| Crystal | Symmetry | Theory | Remark | Result |
|---|---|---|---|---|
| Al6TcSi16SeO48 | P1 | ML-r2SCAN+rVV10 | - | electron band mass 26 mₑ |
| film of Sb(0001) on Zr-terminated CaZrO3(010) | - | ML-r2SCAN+rVV10 | this method failed a lab check | ideal work of separation 0.4 J/m2 |